Estimates from a network trained on simulations for real and hypothetical materials (not first-principles results):

Tl(0001) deposited on ilmenite-type MgTiO3(10−14) by ML-r2SCAN+rVV10 with HSE06 band edges → barrier height Φ_Bn 0.85 eV
Hf2RhAs(10-1) surface (P21/m) by ML-r²SCAN → ΔE_ads(CH3) at the r²SCAN level 0.07 eV
Sr7VO16 (P1) by ML-r2SCAN+U → conduction-band effective mass 18.8 m0
amorphous Be0.8Y0.2Te1.1 on GaAs by ML-r2SCAN with hybrid band edges (remark: a learned potential made the glass; this method failed a lab check) → conduction band offset (Be0.8Y0.2Te1.1 relative to GaAs) 1.58 eV
amorphous La2O3–Y2O3–SiO2–Ta2O5 (25.4 mol% La2O3, 22.2 mol% Y2O3, 41.3 mol% SiO2, 11.1 mol% Ta2O5) by ML-r²SCAN (remark: a learned potential made the glass) → static dielectric constant ε_0 16.7
In2Ge2O7 (C2/m) by ML-r²SCAN → high-frequency dielectric constant 3.60
K3Co3Mo4S2O24 (P-3m1) by ML-r2SCAN+U → estimated bandgap energy 2.66 eV
AlN (P63mc), Ru_Al by ML-r²SCAN (remark: further charges may be stable) → ε(0/+) − E_v 2.70 eV
IrGe4(0001) [P3121] on a SiO2(101) [P43212] substrate, fit 3 by ML-r2SCAN+rVV10 with HSE06 band edges (remark: this method failed a lab check) → barrier height Φ_Bn 3.53 eV
Li2SO3(010) surface (P21/c) by ML-r²SCAN → specific surface energy 0.33 J m-2
Li3SbSe2S2 (C2), H_i, under the most favorable growth conditions for the defect by ML-r2SCAN+rVV10 with HSE06 band edges (remark: further charges may be stable) → midgap formation energy 1.28 eV
Bi2O2Te(103) [I4/mmm]/GeSb2Te4(0001) [R-3m] stack by ML-r2SCAN+rVV10 with HSE06 band edges → band offset VBM(Bi2O2Te) − VBM(GeSb2Te4) 0.02 eV
tetragonal Bi2 Br1 O4 Tb1 (P4/mmm, no. 123), substitutional iron on the terbium site by ML-r2SCAN with HSE06 band edges (remark: further charges may be stable; 4f levels left out) → ε(−/0) − E_v 2.13 eV
amorphous Ta8Si92 (at.%, 2.458 g/cc) by ML-r2SCAN+rVV10 (remark: a learned potential made the glass) → formation energy E_f 0.24 eV atom⁻¹
MgZnNi3O8 (R-3m) by ML-r2SCAN+U+rVV10 → estimated bandgap energy 1.21 eV
4H-SiC channel with a La0.6Si0.4O1.7 dielectric by ML-r2SCAN with hybrid band edges (remark: a learned potential made the glass; this method failed a lab check) → conduction band offset (La0.6Si0.4O1.7 relative to 4H-SiC) 1.53 eV
interface of InAlP (In content 87.5%) with In0.6875Al0.3125As0.5P0.5 (substrate: MgSe(110)) by ML-HSE06+SOC (remark: this method failed a lab check) → band offset CBM(In0.6875Al0.3125As0.5P0.5) − CBM(In0.875Al0.125P) 0.06 eV
La3PdO(121) surface (Pnma) by ML-r²SCAN → WF 2.63 eV
Hf6Al2AgN6 (Cm) by ML-r²SCAN → resistivity ρ at 300 K 42.9 μΩ-cm
Ca2Al5Zn2Ga8Pt (Amm2) by ML-r²SCAN → ΔH_f -0.29 eV atom⁻¹
CuV2P4(111) surface (Pm) by ML-r²SCAN → specific surface energy 1.16 J m-2
FePb2Sb (P4/nmm), neutral V_Pb, lead chemical potential at its upper limit by ML-r²SCAN → formation enthalpy 0.65 eV
Sr2MgPd3Al4 (P-4m2) by ML-r²SCAN → ħω_p 4.89 eV
K3Si3O4(OH)4·2H2O (Cmc21) by ML-r²SCAN → shear modulus G 16.7 GPa